ML-r2SCAN+rVV10 with HSE06 band edges predicts that Co(0001) on PbWO4(001) (scheelite structure) has an electron injection barrier of 1.53 eV. ML-r2SCAN+rVV10 with HSE06 band edges predicts that YF3(111) covered by Mo(110) has an electron injection barrier of 3.65 eV. ML-r²SCAN gives CoAgSe2 (Ibam, No. 72) a shear modulus μ of 16.3 GPa. ML-r2SCAN with HSE06's shift predicts that amorphous Zn15Zr9As9Se67 (remark: a learned potential made the glass; this method failed a lab check) has an estimated Tauc optical gap of 1.59 eV. ML-r²SCAN gives Cr3Cs3Cl2O9F (Pnma, No. 62) an electronic contribution to the dielectric constant of 2.68. ML-r²SCAN predicts that Mg2GeAsN (P2_1/m, No. 11) has a shear modulus μ of 37.9 GPa. ML-r2SCAN+rVV10 with HSE06 band edges predicts that R-3m MgB9N(0001) on Pmc21 InGaN2(110) [wurtzite (10-10)] has a valence band offset (MgB9N relative to InGaN2) of 1.04 eV. ML-r2SCAN+rVV10 predicts that the (20-1) surface of Sr3Pd4Al7 (C2/m) has an electron work function of 3.35 eV. ML-r²SCAN gives a neutral Ru vacancy in MgRu5Ga6 (Immm) (Ru-rich) a formation energy of 0.59 eV. ML-r2SCAN+rVV10 predicts that the Pd(100)–single-layer antimonene interface has an unrelaxed work of adhesion of 2.37 J/m². ML-r²SCAN gives Au3PdBi4Co3Ga16 (P4mm, No. 99) an estimated band gap of 0.00 eV. ML-r²SCAN predicts that amorphous Si0.42Mg0.29La0.23Ti0.06O1.007N0.392 (remark: a learned potential made the glass) has an estimated E_g (with band tails) of 2.70 eV.